Neural-network predictions for materials that may not exist (not calculations):

Formula & Symmetry & System & Method & Remark & Result \\
\hline
SnSe3(001) & P21/m, No. 11 & - & ML-r²SCAN+rVV10 & - & surface energy per unit area 0.2 J/m2 \\
monolayer phosphorene on Cu(111) & - & - & ML-r²SCAN+rVV10 & - & unrelaxed work of adhesion 1.5 J/m2 \\
CaIn3Ga12PdAu5 & C2/m & - & ML-r2SCAN & - & unscreened plasma frequency 5.0 eV \\
amorphous Si0.94Y0.06OxNy (N/(N+O) = 0.36) & - & - & ML-r2SCAN & a learned potential made the glass & ΔE_form -2.2 eV per atom \\
Ca3SiO(110) on a SnO2(110) substrate, lattice match 2 & - & - & ML-r²SCAN+rVV10 & this method failed a lab check & work of separation 2.2 J/m2 \\
NbNi6Al & R3m & - & ML-PBEsol with spin–orbit coupling & - & ρ(300 K) 36 μΩ-cm \\
amorphous Al2O3–Ti3Zr interface, with 4.5 interfacial O atoms per nm² & - & - & ML-r2SCAN & a learned potential made the glass; this method failed a lab check & EWF 3.7 eV \\
Sm3Ti3O8Se2 & P21/m, No. 11 & - & ML-r²SCAN+U & - & conduction-band effective mass 2.5 m0 \\
AlGaAs (Al content 31.25%)/AlAsP (P content 75%) heterojunction on GaP(001) & - & - & ML-HSE06 with spin–orbit coupling & this method failed a lab check & conduction band discontinuity ΔEc (positive if higher in AlAs0.25P0.75) -0.5 eV \\
zinc dichloride (ZnCl2) & I41/acd, No. 142 & point defect Va_Cl⁰, Cl-rich chemical potentials & ML-r²SCAN+rVV10 & - & energy of formation 3.6 eV \\
PbSnP2S6 & P21, No. 4 & point defect Va_P⁰, P-rich chemical potentials & ML-r2SCAN & - & energy of formation 2.2 eV \\
HfZr3Ti7Sn & Amm2 & - & ML-r2SCAN & - & enthalpy of formation -0.1 eV per atom \\
amorphous Si40Mg39La21 oxynitride with 26% N & - & - & an ML model of a learned potential & - & mass density ρm 3.9 g cm⁻³ \\
Sc18Al2Fe3Pd15(001) & C2/m, No. 12 & - & ML-PBEsol & - & surface energy per unit area 1.5 J/m2 \\
La6Si2SbTe3(001) & C2/m, No. 12 & - & an ML model of the study of adsorption in HSE06+D4 (starting from r²SCAN's structures) & - & ΔE_ads of O (HSE06-D4) -2.1 eV \\
Ti4CN3(01-12) & R-3m, No. 166 & - & ML-r2SCAN & - & surface energy per unit area 2.1 J/m2 \\